# Neural-network predictions for real and hypothetical materials (not simulated directly)

With ML-r2SCAN meta-GGA, we obtain for Sc4FeGa3 (P4/mmm, no. 123) a phonon-limited resistivity at 300 K of 29.8 μΩ cm.